Compound & Symmetry & Functional & K_0 [GPa] \\
\hline
Pd4HfSc3 & R-3m, rhombohedral & ML-r2SCAN & 129 \\
W2Sr3N6 & I4/mmm, tetragonal & ML-r2SCAN & 136 \\
Hg4Ga3AlSb4O4 & P-1, triclinic & ML-r2SCAN+rVV10 & 41.2 \\
PtBiYCaO6 & R3, rhombohedral & ML-r2SCAN & 129 \\
GaIn3O6 & Pnma, orthorhombic & ML-r2SCAN & 175 \\
MgSiPd & P3m1, trigonal & ML-r2SCAN+rVV10 & 107 \\
Mo3Al3ErHo & P63/mmc, hexagonal & ML-r2SCAN & 127 \\
CoFeMn6O8 & P4/mmm, tetragonal & ML-r2SCAN+U & 158 \\
Cu16Mg7TcSi8Te8Se24 & Cm & ML-r2SCAN & 59 \\
TaRu32Si31 & P41 & ML-r2SCAN & 266 \\
Ni10Cu2Ga3Zn3Mn3 & P4/mmm, tetragonal & ML-r2SCAN & 168 \\
Ca6La4Mg3Cd2Ge10 & P4mm & ML-r2SCAN & 54 \\